Machine-learning estimates

[ML-r²SCAN+rVV10 shifted to the HSE06 gap] Li₃PoSe₄H [P2₁/m, no. 11]: direct absorption at 589 nm = 0.1 per μm
[ML-r²SCAN shifted to the HSE06 gap] InLi₆N₃ [P6₃/m, no. 176]: direct absorption at 589 nm = 0.4 per μm
[ML-r²SCAN+rVV10 shifted to the HSE06 gap] SnCaF₆ [P1, no. 1]: direct absorption at 589 nm = 0.0 per μm
[ML-r²SCAN+U shifted to the HSE06 gap] ScCoCrO4 [P4122]: direct absorption at 589 nm = 0.0 per μm
[ML-r²SCAN shifted to the HSE06 gap] Np₂Sr₂S₇ [P2₁/m, no. 11]: direct absorption at 589 nm = 18.3 per μm
[ML-r²SCAN+rVV10 shifted to the HSE06 gap] Ge15H15FN4O2Te2 [P-1]: direct absorption at 589 nm = 0.7 per μm
[ML-r²SCAN shifted to the HSE06 gap] KZnGaF6 [R3m]: direct absorption at 589 nm = 0.0 per μm
[ML-r²SCAN shifted to the HSE06 gap] Al₃PdNa₃O₈ [P4/ncc, no. 130]: direct absorption at 589 nm = 0.0 per μm
[ML-r²SCAN shifted to the HSE06 gap with spin–orbit coupling] Bi₂Ag₂K₃Rb [Pm, no. 6]: direct absorption at 589 nm = 25.0 per μm
[ML-r²SCAN+U+rVV10 shifted to the HSE06 gap] Mo₄In₂Br₂₄O₃ [P2₁/c, no. 14]: direct absorption at 589 nm = 3.2 per μm
[ML-r²SCAN shifted to the HSE06 gap with spin–orbit coupling] TaBiCd₂O₆ [Fm-3m, no. 225]: direct absorption at 589 nm = 0.1 per μm
[ML-r²SCAN shifted to the HSE06 gap] TaNa₂PN₄ [I-4, no. 82]: direct absorption at 589 nm = 0.0 per μm
[ML-r²SCAN shifted to the HSE06 gap] K3Na3P2SeSO14 [P-1]: direct absorption at 589 nm = 0.0 per μm
[ML-r²SCAN+rVV10 shifted to the HSE06 gap] C₆H₈BrP [Pnma, no. 62]: direct absorption at 589 nm = 0.0 per μm
[ML-r²SCAN+U shifted to the HSE06 gap] MnCaCuO₄ [I-4, no. 82]: direct absorption at 589 nm = 0.0 per μm
[ML-r²SCAN+U+rVV10 shifted to the HSE06 gap] GaN₃H₉F₃ [R3c, no. 161]: direct absorption at 589 nm = 0.0 per μm
[ML-r²SCAN shifted to the HSE06 gap with spin–orbit coupling] AuDySrSe₃ [Pnma, no. 62]: direct absorption at 589 nm = 4.0 per μm
[ML-r²SCAN shifted to the HSE06 gap] SnTl₃Na₃O₈ [R-3m, no. 166]: direct absorption at 589 nm = 0.0 per μm
[ML-r²SCAN+rVV10 shifted to the HSE06 gap] cesium hexachlorobismuthate(III) [P4₂/m, no. 84]: direct absorption at 589 nm = 0.0 per μm
[ML-r²SCAN+rVV10 shifted to the HSE06 gap] C₁₄H₁₄Br₂N₂OZn [P-1, no. 2]: direct absorption at 589 nm = 0.0 per μm
[ML-r²SCAN+rVV10 shifted to the HSE06 gap] Cu₂TlBr₂Cl [Cmcm, no. 63]: direct absorption at 589 nm = 0.0 per μm
[ML-r²SCAN+U shifted to the HSE06 gap] V₂Th₂O₇ [Fd-3m, no. 227]: direct absorption at 589 nm = 0.0 per μm
[ML-r²SCAN+rVV10 shifted to the HSE06 gap] Pb7GeTe8 [Fm-3m]: direct absorption at 589 nm = 78.4 per μm
[ML-r²SCAN shifted to the HSE06 gap] Mo₄Dy₂SeO₁₄ [P-1, no. 2]: direct absorption at 589 nm = 0.0 per μm
[ML-r²SCAN shifted to the HSE06 gap] Al₃Zn₃Ge₂SbO₁₄ [P321, no. 150]: direct absorption at 589 nm = 0.0 per μm
[ML-r²SCAN shifted to the HSE06 gap] In₂Na₂TeS₆ [C2/m, no. 12]: direct absorption at 589 nm = 0.0 per μm
[ML-r²SCAN+rVV10 shifted to the HSE06 gap] SrCa3Br6O [P63mc]: direct absorption at 589 nm = 0.0 per μm
[ML-r²SCAN+U shifted to the HSE06 gap] Ba2Cr2P5IrO21 [I4/mmm]: direct absorption at 589 nm = 11.0 per μm
[ML-r²SCAN+U+rVV10 shifted to the HSE06 gap] PbTi5Br12 [R-3m]: direct absorption at 589 nm = 0.0 per μm
[ML-r²SCAN+rVV10 shifted to the HSE06 gap] C₁₂H₁₂N₂O₇ [P2₁2₁2, no. 18]: direct absorption at 589 nm = 0.0 per μm
[ML-r²SCAN shifted to the HSE06 gap with spin–orbit coupling] BiK₃P₂O₈ [P-3m1, no. 164]: direct absorption at 589 nm = 0.0 per μm
[ML-r²SCAN+rVV10 shifted to the HSE06 gap] Si₁₁H₁₁F₂NO₃ [P-1, no. 2]: direct absorption at 589 nm = 0.0 per μm